Hf2B (Pmn2_1), (Hf_B + B_Hf) defect complex, charge: 0 by ML-r2SCAN -> close anti-site pair energy 5.08 eV
LaSb5O12 (R-3m), (Sb_La + La_Sb) defect complex, charge: 0 by ML-r2SCAN -> close anti-site pair energy 3.59 eV
Ni2Ga5 (P6_3/mmc), (Ga_Ni + Ni_Ga) defect complex, charge: 0 by ML-r2SCAN -> close anti-site pair energy 1.54 eV
NbSi2 (niobium disilicide) (Cmcm), (Nb_Si + Si_Nb) defect complex, charge: 0 by ML-r2SCAN -> close anti-site pair energy 4.29 eV
MgMoO4 (C2), Mg and Mo on each other's sites, charge: 0 by ML-r2SCAN -> close anti-site pair energy 4.19 eV
CsLa(SO4)2 (P-1), La and Cs on each other's sites, charge: 0 by ML-r2SCAN -> close anti-site pair energy 2.37 eV
Ta2Se (C2/m), (Ta_Se + Se_Ta) defect complex, charge: 0 by ML-r2SCAN -> close anti-site pair energy 3.24 eV
SrIrF6 (R-3), Sr and Ir on each other's sites, charge: 0 by ML-r2SCAN -> close anti-site pair energy 3.49 eV
Y3RuGa (P42/mmc), Ga and Y on each other's sites, charge: 0 by ML-r2SCAN -> close anti-site pair energy 2.15 eV
Fr2AgInF6 (Fm-3m), Ag and Fr on each other's sites, charge: 0 by ML-r2SCAN -> close anti-site pair energy 2.10 eV
Ru7Ge3 (P6_3mc), (Ge_Ru + Ru_Ge) defect complex, charge: 0 by ML-r2SCAN -> close anti-site pair energy 1.19 eV
fluorite-type AuGa2, (Au_Ga + Ga_Au) defect complex, charge: 0 by ML-r2SCAN -> close anti-site pair energy 0.88 eV
ZrSi (zirconium monosilicide) (Cmcm), (Si_Zr + Zr_Si) defect complex, charge: 0 by ML-r2SCAN -> close anti-site pair energy 5.89 eV
GdBiV2O8 (I-4m2), interchange of one Bi atom and one V atom, charge: 0 by ML-r2SCAN -> close anti-site pair energy 3.54 eV
Ir4Si5 (P2_1/m), (Ir_Si + Si_Ir) defect complex, charge: 0 by ML-r2SCAN -> close anti-site pair energy 2.34 eV
Li2Ga2TeS3 (C2), (Li_Ga + Ga_Li) defect complex, charge: 0 by ML-r2SCAN -> close anti-site pair energy 1.47 eV
SbPO4 (P21/m), P and Sb on each other's sites, charge: 0 by ML-r2SCAN+rVV10 -> close anti-site pair energy 4.05 eV
BaCu2VO5 (P2_12_12_1), (Ba_O + O_Ba) defect complex, charge: 0 by ML-r2SCAN -> close anti-site pair energy 6.53 eV
BiTlO3 (Pna2_1), (Bi_Tl + Tl_Bi) defect complex, charge: 0 by ML-r2SCAN -> close anti-site pair energy 0.69 eV
Tl3Y2ErS6 (C2/m), (Er_Y + Y_Er) defect complex, charge: 0 by ML-r2SCAN+rVV10 -> close anti-site pair energy -0.01 eV
Ge2AlAs (I-42d), (As_Ge + Ge_As) defect complex, charge: 0 by ML-r2SCAN -> close anti-site pair energy 0.72 eV
SrMnGeO5 (Pbam), Ge and Sr on each other's sites, charge: 0 by ML-r2SCAN -> close anti-site pair energy 5.45 eV
Fe3Zn (Fm-3m), (Fe_Zn + Zn_Fe) defect complex, charge: 0 by ML-r2SCAN -> close anti-site pair energy 0.02 eV
Fe3CoRh4 (Im-3m), (Co_Fe + Fe_Co) defect complex, charge: 0 by ML-r2SCAN -> close anti-site pair energy 0.06 eV
Ba6Sr2Y9Al15Pt (Cm), (Ba_Sr + Sr_Ba) defect complex, charge: 0 by ML-r2SCAN -> close anti-site pair energy -0.07 eV
Os3As2S4 (P21), Os and As on each other's sites, charge: 0 by ML-r2SCAN -> close anti-site pair energy 4.55 eV
HfTi2W6O21 (Cmmm), (Ti_W + W_Ti) defect complex, charge: 0 by ML-r2SCAN+U -> close anti-site pair energy -0.21 eV
CoMoSeO6 (P21212), Co and Se on each other's sites, charge: 0 by ML-r2SCAN+U+rVV10 -> close anti-site pair energy 2.24 eV
Al3Cu14SiNi4Ge7 (P-6m2), (Cu_Ge + Ge_Cu) defect complex, charge: 0 by ML-r2SCAN -> close anti-site pair energy 0.27 eV
CoRh2 (P4_2/mnm), (Rh_Co + Co_Rh) defect complex, charge: 0 by ML-r2SCAN -> close anti-site pair energy 0.21 eV
Fe3NiP4 (Pm), (P_Ni + Ni_P) defect complex, charge: 0 by ML-r2SCAN -> close anti-site pair energy 2.85 eV
TiV13B2P5 (I-4), interchange of one Ti atom and one V atom, charge: 0 by ML-r2SCAN -> close anti-site pair energy 0.17 eV